ML estimates for real and hypothetical materials (not calculations):

With ML-DFT-r2SCAN, we obtain for a (10-1)-oriented Na4AgAuAs2 surface [#12] an IP of 3.1 eV.
Calculations on Ba6Fe2Pb [#14] with ML-DFT-r2SCAN yield a bulk modulus B_0 of 14 GPa.
Calculations on the InAsP (81.25% P)–In0.5625Al0.375Ga0.0625As0.625P0.375 heterointerface on InP(001) with ML-HSE06 + spin-orbit coupling (remark: this method failed a lab check) yield an E_v(InAs0.1875P0.8125) - E_v(In0.5625Al0.375Ga0.0625As0.625P0.375) of 0.0 eV.
Calculations on amorphous Sb10Ge8Te34S48 with ML-r²SCAN+rVV10 (remark: a learned potential made the glass) yield a Young's modulus of elasticity of 18 GPa.
With ML-DFT-r2SCAN, we obtain for SnCoPd2Al2 [P-4m2] a bulk modulus B_0 of 136 GPa.
With ML-HSE06 + spin-orbit coupling, we obtain for the InGaAs (56.25% In)–In0.25Al0.4375Ga0.3125As heterointerface on GaAs(001) (remark: this method failed a lab check) an E_v(In0.5625Ga0.4375As) - E_v(In0.25Al0.4375Ga0.3125As) of 0.3 eV.
Calculations on CsNd2AuO5 [#71] with ML-r²SCAN+U yield an electron effective mass of 1.2 m_e.
Calculations on a (21-1)-oriented ScZr2TaO8 surface [#13] with ML-DFT-r2SCAN yield an IP of 7.1 eV.
Calculations on Ba3Zn2Ge4 [#189] with ML-DFT-r2SCAN yield a plasma energy ħω_p of 2.5 eV.
With ML-DFT-HSE06, we obtain for As at the Se position (As_Se) in zinc selenide (ZnSe) [#216] (remark: further charges may be stable) a charge-state transition level (0/−) referenced to the VBM of 0.7 eV.
With ML-r²SCAN with HSE06 band edges, we obtain for a H interstitial defect (H_i) in Al11O15N [#1] (Δμ at the growth limit of lowest defect ΔH_f) (remark: further charges may be stable) a defect formation energy at mid-gap of 1.2 eV.
Calculations on a cubic Cs2TeCl6(111)/orthorhombic MgNb2O6(010) heterostructure with ML-r²SCAN+rVV10 with HSE06 band edges yield an E_v(Cs2TeCl6) - E_v(MgNb2O6) of 0.9 eV.
With ML-r²SCAN+rVV10, we obtain for copper tungstate (CuWO4) [#13] a predicted band gap of 1.0 eV.
With ML-HSE06 with spin-orbit coupling where it matters, averaged at 300 K, over all directions, we obtain for Lu3Zr3PN8 [#160] an avg. m_h* at the HSE06 level of 0.7 m_e.
Calculations on ZnO(10-10) contacted by Ni4B3 with ML-DFT-r2SCAN yield an interfacial energy σ of 1.4 J m-2.
With ML-r²SCAN+rVV10, we obtain for a cubic Nb(110)/cubic SrZrO3(110) stack (remark: this method failed a lab check) an interface separation energy of 2.0 J m-2.